Values estimated by a neural network for known or invented materials (not calculations)

When YBi3O6 [C2] is calculated with ML-r2SCANh, the electronic permittivity is 4.93.
When GdTi$_{16}$Ge$_{15}$O$_{47}$As [P1, No. 1] is calculated with ML-r2SCAN+U+rVV10, the shear modulus is 28.6 GPa.
We ran ML-DFT (PBEsol) on CrBi$_{15}$C$_{12}$ [R3m, No. 160] and found that its shear modulus is 24.7 GPa.
We ran ML-HSE06+SOC on the Ge/AlP$_{0.25}$As$_{0.75}$ heterojunction, strained to InP (001) (remark: this method failed a lab check) and found that its hole barrier from the first layer into the second is 1.16 eV.
We ran ML-HSE06+SOC on the Ga$_{0.8125}$In$_{0.1875}$As/AlP heterojunction, strained to InP (001) (remark: this method failed a lab check) and found that its electron barrier from the first layer into the second is 0.16 eV.
We ran ML-r2SCAN+rVV10 on glassy BN:H (85 at.% B, 6 at.% N and 9 at.% H, 2.471 g/cc) (remark: a learned potential made the glass) and found that its formation energy is 0.10 eV/atom.
We ran ML-DFT (r2SCAN) on MgZr$_{4}$Co$_{5}$ [P4/mmm, No. 123] and found that its phonon-limited resistivity at 300 K is 25.9 μΩ cm.
When Ti$_{2}$PtSn$_{6}$ [P$\bar{3}$1m, No. 162] is calculated with ML-DFT (r2SCAN), the plasma frequency is 2.99 eV.
We ran ML-r2SCAN+U on GeSb$_{2}$O$_{6}$ [P$\bar{3}$1m, No. 162] (remark: without LO-TO splitting) and found that its top optical phonon is 660 cm-1.
We ran ML-G0W0 with spin-orbit coupling on Ba$_{6}$FeCo$_{2}$GeBi$_{2}$ [Fm$\bar{3}$m, No. 225] and found that its predicted band gap is 0.61 eV.
When Sr3Cu [Pnma] is calculated with ML-DFT (r2SCAN), the energy of formation is 0.02 eV/atom.
We ran ML-r2SCAN+rVV10 with HSE06 band edges on Fm-3m Co(110) on Pnma SrTa2O6(100) (remark: this method failed a lab check) and found that its electron barrier is 0.42 eV.